Estimates, from a fitted model

For each compound: ML-estimated E_g [eV]; ML-estimated thermal conductivity [W/(m K)]; ML-estimated Debye temperature Θ_D [K]
Hg2Sn2GaAs5 = 0.25, 1.7, 220
Tm3NiSCl3O7 = 3.70, 2.2, 290
In3KAs2Se2 = 1.21, 1.7, 180
Sc2Gd4O9 = 5.56, 4.2, 430
CrCu2I4 = 1.13, 0.9, 150
LuSmZn2S5 = 2.52, 1.2, 290
Rb2AgBiBr5.8I0.2 = 2.12, 0.33, 140
CuGa0.66Cr0.34O2 = 2.77, 4.0, 450
ZnRbBr3 (space group C222_1) = 5.00, 0.52, 130
SnIP = 1.58, 1.2, 170
BiCd3ISe4 = 1.69, 0.48, 160
Sn2AsS1.9Se0.1I3 = 1.70, 0.57, 150
CeCs2P2O8 = 2.71, 2.2, 280
Sn0.02Ge0.98Se = 1.14, 1.5, 220
KAg5Te3 = 0.60, 0.21, 140
CeCaN2O8 = 3.39, 2.1, 340